* BaGe(VO4)2 (C2/m), substitutional Se impurity at the O site (Se_O): ML-HSE06 (remark: further charges may be stable) (0/-) level relative to the valence band maximum 4.19 eV
* amorphous Se59Sn22Zn19 oxide: ML-r²SCAN+rVV10 (remark: a learned potential made the glass) E_form -1.35 eV/atom
* Na2TlIn3Sn6P12 (P21): ML-r²SCAN+rVV10 hole effective mass mh* 0.72 m₀
* TaTl2 (C2/m), (001) surface: ML-r²SCAN+rVV10 workfunction 3.87 eV